Surrogate-model predictions

Task: estimate the ML-predicted r2SCAN+rVV10 result for tetragonal Pt₂Si(112) on CsCl-type TiTc(100).
Answer: work of separation 3.71 J m-2

Task: estimate the ML-predicted r2SCAN+rVV10 result for monoclinic MoO₂(10-1) on cubic Ge(110) (remark: this method failed a lab check: work of separation).
Answer: work of separation 1.21 J m-2

Task: estimate the ML-predicted r2SCAN+rVV10 result for cubic TaN(100) on face-centered cubic Al(110).
Answer: work of separation 1.6 J m-2

Task: estimate the ML-predicted r2SCAN+rVV10 result for tetragonal Cu₂ZnSnSe₄(100) on tetragonal SrHCl(001).
Answer: work of separation 0.24 J m-2

Task: estimate the ML-predicted r2SCAN+rVV10 result for orthorhombic Ag₂O₃(010) on t-ZrO₂(100).
Answer: work of separation 2.35 J m-2

Task: estimate the ML-predicted r2SCAN+rVV10 result for cubic ScAl₃(111) on tetragonal Zr₃GeO₈(101) (remark: this method failed a lab check: work of separation).
Answer: work of separation 1.85 J m-2

Q: What does ML-predicted r2SCAN+rVV10 give for tetragonal AlInP₂(100) [zincblende (110)] on orthorhombic Bi₂GeO₅(100)?
A: The work of separation is 1.77 J m-2.

Task: estimate the ML-predicted r2SCAN+rVV10 result for Fd-3m LiGa(111) on P63/mmc MoSe2(0001) (remark: this method failed a lab check: work of separation).
Answer: work of separation 0.52 J m-2

Q: What does ML-predicted r2SCAN+rVV10 give for cubic Fe(111) on α-Ti₂Se(100)?
A: The work of separation is 3.82 J m-2.

Q: What does ML-predicted r2SCAN+rVV10 give for Ru(0001) on a TiO₂(001) (brookite structure) substrate (remark: this method failed a lab check: a work of adhesion's change between two substrates)?
A: The work of separation is 1.53 J m-2.

Task: estimate the ML-predicted r2SCAN+rVV10 result for P42/mnm GeO2(100) on P42/mnm ZnF2(100).
Answer: work of separation 0.3 J m-2

Q: What does ML-predicted r2SCAN+rVV10 give for cubic MgAg(100) on orthorhombic BaI₂(100) (remark: this method failed a lab check: work of separation)?
A: The work of separation is 0.37 J m-2.

Q: What does ML-predicted r2SCAN+rVV10 give for orthorhombic Pd₇Se₄(100) on corundum-type Cr₂O₃(01-12) (remark: this method failed a lab check: work of separation)?
A: The work of separation is 1.29 J m-2.

Q: What does ML-predicted r2SCAN+rVV10 give for cubic KZnF₃(100) on cubic ZnSe(100)?
A: The work of separation is 0.77 J m-2.

Q: What does ML-predicted r2SCAN+rVV10 give for P63/mmc Hf(0001) on C2/m CuAl(11-2)?
A: The work of separation is 3.56 J m-2.

Task: estimate the ML-predicted r2SCAN+rVV10 result for tetragonal NbPd₃(001) on face-centered cubic Rh(111).
Answer: work of separation 5.42 J m-2

Task: estimate the ML-predicted r2SCAN+rVV10 result for D0a Cu₃Al(021) on face-centered cubic Ac(111).
Answer: work of separation 2.47 J m-2

Q: What does ML-predicted r2SCAN+rVV10 give for cubic GaAs(110) on bixbyite-type Pr₂O₃(110)?
A: The work of separation is 1.38 J m-2.

Task: estimate the ML-predicted r2SCAN+rVV10 result for CrSi2-type TaGe₂(10-10) on B2 PrCd(110).
Answer: work of separation 2.52 J m-2

Q: What does ML-predicted r2SCAN+rVV10 give for rhombohedral Ti₅Al₂C₃(0001) on tetragonal BaAu₂O₄(100) (remark: this method failed a lab check: work of separation)?
A: The work of separation is 6.63 J m-2.

Q: What does ML-predicted r2SCAN+rVV10 give for hexagonal Hf₅Si₃(10-10) on orthorhombic Ir₂Si(010)?
A: The work of separation is 5.28 J m-2.

Task: estimate the ML-predicted r2SCAN+rVV10 result for hexagonal AlN(10-10) on hexagonal WSe₂(0001).
Answer: work of separation 0.51 J m-2

Task: estimate the ML-predicted r2SCAN+rVV10 result for tetragonal VNi₃(001) on hexagonal TiSe(10-10).
Answer: work of separation 3.05 J m-2

Task: estimate the ML-predicted r2SCAN+rVV10 result for Pm-3m SmRh(110) on P-421m AgYTe2(001) (remark: this method failed a lab check: work of separation).
Answer: work of separation 1.36 J m-2